# ML estimates for known or invented materials (not first-principles results)

Compound & Symmetry & Method & Result \\
\hline
GdIr2Ga & P63/mmc & ML-r²SCAN & bulk modulus 166 GPa \\
C10H12O4Cl2 & P-1 & ML-r²SCAN+rVV10 & formation energy -0.4 eV/atom \\